These calculated values have been blurred a little, so none is exact.

With approximate r2SCAN, the 3D migration barrier for diffusion of the Si_Nb-V_Nb complex in niobium metal (Nb) is 1.20 eV.
We consider Al for Si in plane 4 (site 3, with 4 Si as neighbours) at a contact of amorphous Ti0.50Si0.50 on Si, wide sample 3, for which the approximate r2SCAN (Ansatz, unrelaxed, k points: 3) electron injection barrier shift is 0.3 eV.
The CBM of LaYO3 relative to Ba3V2O8 obtained with approximate r2SCAN+rVV10 with HSE06 band edges for Pnma LaYO3(110) on R-3m Ba3V2O8(0001) is 2.4 eV.
The approximate HSE06 prediction for the (1-/2-) CTL below the CBM of a native O interstitial adjacent to a Zr dopant on a Si site in alpha-quartz silicon dioxide (P3221) is 3.08 eV.
What does approximate r2SCAN+rVV10 give for the ideal work of separation (W_sep) of PbSe (100) (Fm-3m) on an AgSbF6 (100) (Ia-3) substrate? 0.47 J/m2.
The short answer is that the approximate HSE06 3D migration barrier for diffusion of interstitial Zr in calcium difluoride (CaF2) (Fm-3m, fluorite-type, +2 charge state, unpaired electrons: 2) (remark: r2SCAN's barrier changed by -0.58 eV from the smaller supercell to the larger, so it may not be converged in the cell's size; The lowest form's or the saddle's largest moves, in the smaller cell and then in HSE06, add up to over 0.8 Å, so HSE06's value is less sure) is 2.9 eV.
Based on approximate r2SCAN, the metastable (2-/3-) CTL above the VBM for a Sr dopant on a Zr site adjacent to a La dopant on a Zr site in baddeleyite (zirconium oxide) is estimated at 0.9 eV.
With the approximate HSE06 functional, the metastable (2+/1+) CTL above the VBM for an O vacancy adjacent to a Zr dopant on a Si site in α-quartz silicon dioxide (remark: Zr_Si–v_O(+2) may not be converged) works out to 3.9 eV.
Estimated binding energy for Ca_Al (q = 0) + Ca_Al (q = 0) ⇌ (Ca_Al-Ca_Al) (q = 0) (positive means attraction) for a Ca dopant on an Al site adjacent to a Ca dopant on an Al site in aluminium nitride (AlN) (approximate PBE0): 0.31 eV.
What does approximate r2SCAN+rVV10 with HSE06 band edges give for the CBM of LaOBr relative to InSe of LaOBr/InSe bilayer? 1.9 eV.
The approximate HSE06 + spin-orbit coupling result for the CBM of AlSb relative to In0.8125Ga0.1875As0.4375Sb0.5625 of the interface of In0.8125Ga0.1875As0.4375Sb0.5625 with AlSb, (001) orientation, at the in-plane lattice constant of In0.875Ga0.125As is about 1.01 eV.
In the case of a Si dopant on an In site adjacent to a P antisite on the In site in indium(III) phosphide (InP), the binding energy for P_In (q = +1) + Si_In (q = +1) ⇌ (P_In-Si_In) (q = +2) (positive means attraction) from approximate r2SCAN is -0.1 eV.
When Ga migration by the vacancy mechanism in TiN (Fm-3m, rock-salt, on Ti's site, paired with a vacancy of Ti) (remark: The lowest form has the vacancy as far from the guest as the definition allows, so they may repel, and be kept together only by the definition) is treated with approximate r2SCAN, the peak energy of the highest guest-atom jump is 1.4 eV.
Next is diffusion of the Li_Be-V_Be complex in beryllia (BeO) (P63mc, wurtzite, -3 charge state) (remark: The guest and the vacancy have formal charges of one sign, so they may repel, and be kept together only by the definition), where approximate HSE06 puts the peak energy of the highest guest-atom jump at 0.7 eV.
Based on approximate HSE06, the (0/2-) CTL above the VBM for interstitial H next to interstitial H in HfSiO4 (I41/amd) is estimated at about 5.34 eV.
If approximate HSE06 is used for a Cu interstitial in quartz (silicon dioxide) (P3221) (remark: the host may rearrange around Cu_i(-1)), the resulting (1+/1-) CTL below the CBM is about 1.93 eV.
Based on approximate r2SCAN (VASP, unrelaxed, k points: 4), the segregation energy E_seg from the bulk for substitutional Al on Si site 1 (2 Ge and 2 Si neighbors) in layer 4 of the a-Ti0.50(Si,Ge)0.50/Si0.5Ge0.5 interface (sample 14) is estimated at about -0.21 eV.
